According to ML-GGA-PBEsol, the (210) surface plane of BLiS<sub>2</sub> (Pna2<sub>1</sub>, No. 33) has a surface energy of 0.38 J/m². According to ML-r²SCAN+U, the (010) surface plane of Ga<sub>2</sub>GeSe<sub>10</sub>Zn<sub>5</sub> (Pmc2<sub>1</sub>, No. 26) has a surface energy of 0.31 J/m². At the ML-r²SCAN+rVV10 level, the (10-1) surface of Sr3Be7Ga7Si7SbN22 (P2/c) shows a surface energy of 1.65 J/m². According to ML-r²SCAN+rVV10, the (010) surface of Bi16MoSb15Te48 (Cm) has a surface energy of 0.42 J/m². According to ML-r²SCAN, the (100) surface plane of Au<sub>2</sub>IrSc<sub>3</sub> (Cmmm, No. 65) has a surface energy of 1.33 J/m². According to ML-r²SCAN, the (100) surface plane of As<sub>4</sub>Ge<sub>2</sub>MgZn (I-4, No. 82) has a surface energy of 0.75 J/m². At the ML-r²SCAN level, the (310) surface plane of Au<sub>3</sub>PtZr<sub>4</sub> (Cm, No. 8) shows a surface energy of 1.57 J/m². At the ML-r²SCAN level, the (20-3) surface plane of B<sub>5</sub>O<sub>2</sub>V<sub>5</sub> (C2/m, No. 12) shows a surface energy of 2.09 J/m². According to ML-r²SCAN+U, the (001) surface of Ca6ZnMnO8 (P4/mmm) has a surface energy of 0.73 J/m². At the ML-GGA-PBEsol level, the (10-14) surface of YTiSc2 (R-3m) shows a surface energy of 1.18 J/m². According to ML-r²SCAN+rVV10, the (100) surface plane of MnSn<sub>3</sub>Te<sub>4</sub> (Pm-3m, No. 221) has a surface energy of 0.35 J/m². According to ML-r²SCAN, the (221) surface plane of AuLu<sub>2</sub>Sn<sub>6</sub> (C2/m, No. 12) has a surface energy of 0.71 J/m². At the ML-r²SCAN level, the (10-11) surface plane of AlC<sub>2</sub> (P6/mmm, No. 191) shows a surface energy of 0.75 J/m². According to ML-r²SCAN, the (0001) surface plane of Br<sub>2</sub>Ca<sub>7</sub>Ge<sub>7</sub>In<sub>6</sub>Sc<sub>6</sub> (P-3m1, No. 164) has a surface energy of 0.26 J/m². At the ML-r²SCAN+rVV10 level, the (0001) surface plane of Gd<sub>2</sub>I<sub>2</sub>Sb (P-3m1, No. 164) shows a surface energy of 0.11 J/m². According to ML-r²SCAN, the (11-21) surface plane of HoO<sub>6</sub>Ta<sub>3</sub> (P6<sub>3</sub>22, No. 182) has a surface energy of 1.91 J/m². At the ML-r²SCAN+rVV10 level, the (111) surface plane of Br<sub>6</sub>H<sub>8</sub>N<sub>2</sub>Pt (Fm-3m, No. 225) shows a surface energy of 0.21 J/m². According to ML-r²SCAN+rVV10, the (110) surface plane of Ac<sub>7</sub>Te<sub>3</sub>Y<sub>11</sub> (Cmmm, No. 65) has a surface energy of 0.92 J/m². According to ML-r²SCAN, the (010) surface plane of CrIrO<sub>4</sub> (Cmmm, No. 65) has a surface energy of 1.30 J/m². At the ML-r²SCAN+rVV10 level, the (110) surface plane of CsHoSe<sub>4</sub> (P4/nbm, No. 125) shows a surface energy of 0.53 J/m². At the ML-r²SCAN level, the (01-12) surface plane of N<sub>2</sub>Ti<sub>3</sub> (R-3c, No. 167) shows a surface energy of 2.32 J/m². At the ML-r²SCAN level, the (110) surface of Tl2Si2Se5 (Cmcm) shows a surface energy of 0.10 J/m². At the ML-r²SCAN level, the (110) surface of Rh9Al7 (Pm-3m) shows a surface energy of 2.21 J/m². At the ML-r²SCAN+rVV10 level, the (10-1) surface plane of GeSnTe<sub>2</sub> (Pm, No. 6) shows a surface energy of 0.35 J/m².